Properties predicted by machine learning for possibly hypothetical materials (not calculations):

When an As1 Fe7 Mo4(40-1) slab [C2/m] is calculated with ML-DFT-r2SCAN, the E_surf is 2.35 J m-2.